Estimates from a network trained on simulations for materials that may not exist (not first-principles results):

We ran ML-r2SCAN+rVV10 on Pm-3m PrMg(110) on R-3m CuInO2(01-12) (remark: this method failed a lab check) and found that its separation work is 2.34 J m-2.